Machine-learning estimates, not calculations

| crystal | method | work of separation [J/m²] |
|---|---|---|
| Pm-3m ScPt3(100) on P-6m2 MoC(10-11) | ML-estimated r2SCAN+rVV10 | 4.13 |
| R-3m PdCoO2(0001) on I41/amd Sn(110) | ML-estimated r2SCAN+rVV10 | 3.6 |
| MgIn₂S₄ (100) with a Bi₂SiO₅ (100) overlayer | ML-estimated r2SCAN+rVV10 | 1.24 |
| Ir₃Si (001) with a Nb₅B₆ (010) overlayer | ML-estimated r2SCAN+rVV10 | 5.53 |